These calculated values have been blurred a little, so none is exact.

Checked the approximate HSE06 + SOC ΔEv (Zn0.875Mg0.125S0.4375Se0.1875Te0.375 relative to Zn0.9375Mg0.0625S0.5625Te0.4375) for the Zn0.875Mg0.125S0.4375Se0.1875Te0.375/Zn0.9375Mg0.0625S0.5625Te0.4375 interface (substrate: ZnSe(001)) and got about 0.1 eV.
When the InxAl1−xP (x = 0.625)/Ge1−xSnx (x = 0.0625) interface (substrate: Ge(110)) is treated with approximate HSE06 + SOC, the ΔEv (In0.625Al0.375P relative to Ge0.9375Sn0.0625) is -1.36 eV.
The approximate dielectric-dependent hybrid + SOC number for the ΔEv (β-Al0.5Ga1.5O3 relative to β-AlIn0.5Ga0.5O3) of the β-(AlxGa1−x)2O3 (x = 0.25)/β-AlInxGa1−xO3 (x = 0.5) interface (substrate: β-Al0.5Ga1.5O3(001)) (remark: this method failed a lab check: barrier for holes) is about -0.1 eV.
The approximate HSE06 + SOC ΔEv (InP relative to In0.75Al0.25As) for the InP/InxAl1−xAs (x = 0.75) interface (substrate: InP(001)) is -0.43 eV.
The ΔEv (Mg0.1875Zn0.8125O relative to Mg0.0625Zn0.9375O) that approximate HSE06 + SOC assigns to the MgxZn1−xO (x = 0.1875)/MgxZn1−xO (x = 0.0625) interface (substrate: GaN(10−10)) (remark: this method failed a lab check: barrier for holes) is about -0.18 eV.
For reference, the approximate HSE06 + SOC ΔEv (Si0.8125Ge0.1875 relative to Si) for the Si1−xGex (x = 0.1875)/Si interface (substrate: Si0.90625Ge0.09375(001)) is about 0.17 eV.
The approximate HSE06 + SOC ΔEv (In0.375Al0.375Ga0.25As0.8125P0.1875 relative to In0.6875Al0.3125As0.25P0.75) for the In0.375Al0.375Ga0.25As0.8125P0.1875/In0.6875Al0.3125As0.25P0.75 interface (substrate: GaP0.375Sb0.625(001)) is about 0.19 eV.
Modelling the LaGaO3/KTaxNb1−xO3 (x = 0.5) interface (substrate: K0.5Ag0.5NbO3(001)) with approximate dielectric-dependent hybrid + SOC, one finds that the ΔEv (LaGaO3 relative to KTa0.5Nb0.5O3) is -0.21 eV.
The ΔEv (In0.5625Ga0.4375P relative to Al0.25Ga0.75As0.5P0.5) that approximate HSE06 + SOC assigns to In0.5625Ga0.4375P/Al0.25Ga0.75As0.5P0.5 on GaAs(001) is -0.13 eV.
The approximate HSE06 + SOC result for the ΔEv (In0.3125Al0.6875Sb relative to InAs) of the InxAl1−xSb (x = 0.3125)/InAs interface (substrate: InAs(001)) is about 0.4 eV.
For reference, the approximate HSE06 + SOC ΔEv (In0.25Al0.625Ga0.125Sb relative to In0.75Al0.0625Ga0.1875As0.375Sb0.625) for the In0.25Al0.625Ga0.125Sb/In0.75Al0.0625Ga0.1875As0.375Sb0.625 interface (substrate: AlSb(001)) is 0.08 eV.
Evaluating the ΔEv (AlAs0.6875Sb0.3125 relative to GaAs0.3125Sb0.6875) for the AlAs1−xSbx (x = 0.3125)/GaAs1−xSbx (x = 0.6875) interface (substrate: AlAs0.6875Sb0.3125(001)) with approximate HSE06 + SOC gives about -0.64 eV.
The approximate HSE06 + SOC value of the ΔEv (In0.8125Al0.1875As relative to AlSb) for the InxAl1−xAs (x = 0.8125)/AlSb interface (substrate: GaSb(110)) is -0.38 eV.
According to approximate dielectric-dependent hybrid + SOC, the ΔEv (PbZrO3 relative to LaScO3) for the PbZrO3/LaScO3 interface (substrate: SrSnO3(001)) equals 0.9 eV.
We report the approximate HSE06 + SOC ΔEv (Hg0.1875Mg0.8125S0.9375Se0.0625 relative to MgS) for the Hg0.1875Mg0.8125S0.9375Se0.0625/MgS interface (substrate: GaAs(001)) as about 0.62 eV.
The approximate HSE06 + SOC value of the ΔEv (ZnSe0.4375Te0.5625 relative to Hg0.4375Cd0.5625Se) for the ZnSe1−xTex (x = 0.5625)/HgxCd1−xSe (x = 0.4375) interface (substrate: GaSb(001)) is about 0.23 eV.
What does approximate HSE06 + SOC give for the ΔEv (Zn0.5625Mg0.4375S0.8125Se0.1875 relative to MgS) of the Zn0.5625Mg0.4375S0.8125Se0.1875/MgS interface (substrate: ZnSe(001))? about 0.8 eV.
With exchange and correlation described by approximate HSE06 + SOC, the ΔEv (In0.75Al0.25P relative to In0.25Ga0.75As) for the InxAl1−xP (x = 0.75)/InxGa1−xAs (x = 0.25) interface (substrate: In0.75Al0.25P(001)) is about -0.62 eV.
